Rough figures, taken from calculations and perturbed at random

The 1NN complex of a single N interstitial with an extra N atom between lattice sites in baddeleyite-type HfO2 was studied in approximate HSE06 (remark: the host may rearrange around N_i–N_i(-4); N_i–N_i(-4) may not be converged), where its (-2/-4) level measured from the valence band maximum equals 3.69 eV.
A nearest-neighbor pair of a F atom at an interstitial site and an Al_Si substitution in 4H-SiC was studied in approximate HSE06 (remark: at or just beyond a band edge in HSE06), where its +1/0 level relative to the VBM equals 0.13 eV.
Within approximate HSE06, the As_N-F_i complex in α-GaN (remark: the host may rearrange around As_N–F_i(+1); As_N–F_i can rearrange into a lower defect) is found to have a +1/-1 level relative to the VBM of 2.1 eV.
A vacant silicon site beside a carbon atom occupying a silicon site in alpha-quartz SiO2 in P3221 was studied in approximate HSE06 (remark: C_Si–v_Si(-2) has rearranged away from the named sites; the host may rearrange around C_Si–v_Si(-2); C_Si–v_Si(-2) may not be converged; C_Si–v_Si(-3) may not be converged; C_Si–v_Si can rearrange into a lower defect), where its transition level above valence band (-2/-3) equals 6.03 eV.
A nearest-neighbor pair of substitutional N on the O sublattice and a N_O substitution in MgO in Fm-3m was studied in approximate HSE06, where its transition level above valence band (-1/-2) equals 3.38 eV.
Within approximate HSE06, a single Mg atom replacing B next to Mg on the B sublattice in cubic BN is found to have a transition level above valence band (0/-1) of 0.93 eV.
A single N atom replacing O directly beside substitutional Sr on the La site in hexagonal La2O3 in P-3m1 was studied in approximate HSE06 (remark: the host may rearrange around N_O–Sr_La(+1)), where its energy of the +1/-1 transition above the valence band top equals 2.04 eV.
An Al atom occupying a Zn site in zinc-blende ZnTe was studied in approximate HSE06 (remark: at or just beyond a band edge in HSE06), where its +1/-1 level relative to the VBM equals 2.47 eV.
Within approximate HSE06, Co at an interstitial site with substitutional In on the Si site as its nearest neighbour in diamond cubic Si in Fd-3m (remark: at or just beyond a band edge in HSE06) is found to have a (+1/0) level measured from the valence band maximum of -0.07 eV.
Within approximate HSE06, the O_N-V_N complex in sinoite (Si2N2O) is found to have a ε(0/-1) referenced to the valence band edge of 5.48 eV.
Se at a site normally held by S next to F substituting for S in bulk 2H-MoS2 was studied in approximate HSE06 (remark: F_S–Se_S(0) has its parts in two layers), where its transition level above valence band (+1/0) equals 1.14 eV.
Silicon in place of one aluminum atom in θ-Al2O3 was studied in approximate HSE06, where its transition level above valence band (+1/-1) equals 6.54 eV.
Within approximate HSE06, a vacancy of O next to interstitial H in wurtzite ZnO (remark: the atom fills the vacancy) is found to have a transition level for +3/+1 relative to the VBM of 1.42 eV.